Estimates from a network trained on simulations for known or invented materials (not calculations)

ML-r²SCAN+rVV10 with HSE06 band edges gives P63/mmc Ti2AlC(0001) on P-3m1 SrZn2P2(0001) (remark: this method failed a lab check) an E$_c$ − E$_F$ at the interface of 0.40 eV.